Neural-network predictions for materials that may not exist (not simulated directly):

Within ML-DFT (r2SCAN), B2CTe (110) [No. 122] (from the bulk band edges) is found to have an electron affinity of 3.7 eV. the Cr-Ni-In compound Cr2NiIn6 [No. 69] was studied in ML-DFT (r2SCAN), where its Weiss temperature equals -384 K. the Rh-Ru compound Rh3Ru2 [No. 167] was studied in ML-DFT (r2SCAN), where its luminous transmittance T_lum for a 10 nm thin film equals 7.7 %. Within ML-r²SCAN+rVV10, against HSE06's band edges, an interstitial H atom (H_{i}) in magnesium cadmium sulfide (MgCd2S3) [No. 44] is found to have a deepest defect transition level, from the nearer of the VBM and CBM of 0.6 eV. Within ML-DFT (r2SCAN), Ba3ZnHfWO9 [P63mc] is found to have a maximum thin-film energy harvesting figure of merit of 0.6 GPa. Within ML-DFT (r2SCAN), strontium yttrium niobium oxide (SrY2Nb2O9) [No. 14] is found to have an energy offset between the first and second valence bands of 0.00 eV. CuHgSe2O6 [No. 14] was studied in ML-r²SCAN+U, where its fractional change in magnetic moment per fractional change in volume equals 0.0. Ba5Te4S [No. 139] was studied in ML-r²SCAN+rVV10 and r²SCAN, where its dimensionless Fröhlich hole–phonon coupling constant equals 2.4.